{"formula": "NaSr8Mn14P15", "sg": "P42/mnm, #136", "xc": "ML-r2SCAN, quasi-harmonic to first order", "r²SCAN orientation-averaged coefficient of linear thermal expansion at 300 K [ppm/°C]": 13.7}
{"formula": "Ta3P6AuO23", "sg": "P1, #1", "xc": "ML-r²SCAN", "mean linear CTE at 300 K [ppm/°C]": 4.4}
{"formula": "SrB2O3(OH)2", "sg": "P21, #4", "xc": "ML-r2SCAN+rVV10, quasi-harmonic to first order", "r²SCAN orientation-averaged coefficient of linear thermal expansion at 300 K [ppm/°C]": 10.7}
{"formula": "ordered Mn3Al1.2Ga0.8Si3", "sg": "I4mm, #107", "xc": "ML-r2SCAN, quasi-harmonic to first order", "r²SCAN orientation-averaged coefficient of linear thermal expansion at 300 K [ppm/°C]": 9.9}
{"formula": "Ti5Ge3", "sg": "Im-3m", "xc": "ML-r²SCAN", "mean linear CTE at 300 K [ppm/°C]": 9.1}
{"formula": "Nb2FeC", "sg": "P63/mmc, #194", "xc": "ML-r²SCAN", "mean linear CTE at 300 K [ppm/°C]": 6.4}
{"formula": "Hf4ScCo8Po", "sg": "R3m, #160", "xc": "ML-r2SCAN, quasi-harmonic to first order", "r²SCAN orientation-averaged coefficient of linear thermal expansion at 300 K [ppm/°C]": 10.1}
{"formula": "CTaSi4", "sg": "P4/mmm, #123", "xc": "ML-r2SCAN, quasi-harmonic to first order", "r²SCAN orientation-averaged coefficient of linear thermal expansion at 300 K [ppm/°C]": 6.2}
{"formula": "Zr3Cd4", "sg": "I4/mmm, #139", "xc": "ML-r²SCAN", "mean linear CTE at 300 K [ppm/°C]": 12.5}
{"formula": "YNi5", "sg": "P6/mmm, #191", "xc": "ML-r2SCAN, quasi-harmonic to first order", "r²SCAN orientation-averaged coefficient of linear thermal expansion at 300 K [ppm/°C]": 10.6}
{"formula": "Hf5Te4", "sg": "I4/m", "xc": "ML-r²SCAN", "mean linear CTE at 300 K [ppm/°C]": 10.9}
{"formula": "InIr2Te3", "sg": "P-3m1", "xc": "ML-r2SCAN, quasi-harmonic to first order", "r²SCAN orientation-averaged coefficient of linear thermal expansion at 300 K [ppm/°C]": 11.5}
{"formula": "Y8Ge5Se", "sg": "I-4", "xc": "ML-r2SCAN, quasi-harmonic to first order", "r²SCAN orientation-averaged coefficient of linear thermal expansion at 300 K [ppm/°C]": 12.6}
{"formula": "Ti3As5Pd2Ru5", "sg": "F-43m, #216", "xc": "ML-r2SCAN, quasi-harmonic to first order", "r²SCAN orientation-averaged coefficient of linear thermal expansion at 300 K [ppm/°C]": 8.2}
{"formula": "ordered In0.75Al0.25P", "sg": "P-43m, #215", "xc": "ML-r²SCAN", "mean linear CTE at 300 K [ppm/°C]": 4.7}
{"formula": "Cu13In3", "sg": "P4/mmm", "xc": "ML-r2SCAN, quasi-harmonic to first order", "r²SCAN orientation-averaged coefficient of linear thermal expansion at 300 K [ppm/°C]": 18.1}